Surrogate-model predictions

Formula; Theory; Remark; W_sep [J m-2]
hexagonal Tm(0001)/monoclinic NbSb2(10-1) junction; estimated r2SCAN+rVV10; -; 2.55
fcc Au(100)/perovskite Ti3AlC(111) junction; estimated r2SCAN+rVV10; -; 4.02
tetragonal AgAuF4(110)/tetragonal CdSiAs2(110) junction; estimated r2SCAN+rVV10; -; 0.99
film of Ir(111) on N-terminated Ta2N(11−21) (ε-Fe2N structure); estimated r2SCAN+rVV10; this method has passed no lab check, and failed one on pairs that react; 3.35
Cmcm Nb2B3(010) on P63/mmc CuS(0001); estimated r2SCAN+rVV10; -; 3.55
tetragonal WSi2(110)/monoclinic Ir4Si5(001) junction; estimated r2SCAN+rVV10; -; 3.49
R-3m Ca2PI(0001) on R-3m RbSmSe2(0001); estimated r2SCAN+rVV10; -; 0.24
Fm-3m Co2MnAl(100) on Im-3 IrP3(100); estimated r2SCAN+rVV10; this method failed a lab check: work of separation; 3.36
hexagonal Si3N4(0001)/trigonal ZrS2(0001) junction; estimated r2SCAN+rVV10; -; 0.44
β-WP2(021)/D022 NbGa3(101) junction; estimated r2SCAN+rVV10; -; 2.24
Pnma HfSi(110) on Pm-3n Nb3Te(110); estimated r2SCAN+rVV10; -; 4.53
Ta(110) on BeAl2O4(100) (olivine structure); estimated r2SCAN+rVV10; this method failed a lab check: a work of adhesion's change between two substrates; 2.01
Fm-3m HoTe(100) on P42/mnm ZnF2(100); estimated r2SCAN+rVV10; this method failed a lab check: work of separation; 1.21
P42/mnm TaO2(100) on Pm-3m TmAu(111); estimated r2SCAN+rVV10; -; 1.97
Fm-3m NbC(100) on P63/mmc Nb4AlC3(0001); estimated r2SCAN+rVV10; -; 3.81
CuPd(110) on TaN(001) (rock salt structure); estimated r2SCAN+rVV10; this method has passed no lab check, and failed one on pairs that react; 3.03
trigonal IrGe4(10-11)/tetragonal FePt(001) junction; estimated r2SCAN+rVV10; -; 3.91
bcc W(100)/TiSi2(010) [Fddd] junction; estimated r2SCAN+rVV10; -; 4.86
L12 VIr3(111)/orthorhombic Ag3Sn(100) junction; estimated r2SCAN+rVV10; -; 2.83
C15 LuIr2(100)/cubic LiZn(111) junction; estimated r2SCAN+rVV10; -; 2.94
P-3m1 Ta2C(0001) on P63mc ZnO(10-10); estimated r2SCAN+rVV10; this method failed a lab check: work of separation; 3.37
orthorhombic CoB(210)/tetragonal Sr3Ti2O7(001) junction; estimated r2SCAN+rVV10; this method failed a lab check: work of separation; 1.6
P41212 Ti5Si4(001) on Pnma SrZnO2(101); estimated r2SCAN+rVV10; this method failed a lab check: work of separation; 2.41
hexagonal La(0001)/cubic SrHg(111) junction; estimated r2SCAN+rVV10; -; 1.53
triclinic HfZrO4(110) [baddeleyite (110)]/orthorhombic BaSiO3(001) junction; estimated r2SCAN+rVV10; -; 1.34
hexagonal Ta2AlC(0001)/cubic NiMnSb(111) junction; estimated r2SCAN+rVV10; -; 3.9
C2/c Cu6Sn5(100) on F-43m BeSe(110); estimated r2SCAN+rVV10; this method failed a lab check: work of separation; 0.69
pyrochlore La2Zr2O7(110)/spinel MgSc2S4(110) junction; estimated r2SCAN+rVV10; -; 0.77
orthorhombic Sr2Nb2O7(010)/β-YSF(10-10) junction; estimated r2SCAN+rVV10; -; 0.5
film of Ir(001) on Ta2Si(112) (CuAl2 structure); estimated r2SCAN+rVV10; this method has passed no lab check, and failed one on pairs that react; 5.62
film of Zn(0001) on VB(111) (CrB structure); estimated r2SCAN+rVV10; this method has passed no lab check, and failed one on pairs that react; 2.5
tetragonal Ti5Te4(110)/orthorhombic ZrGe2(010) junction; estimated r2SCAN+rVV10; -; 1.25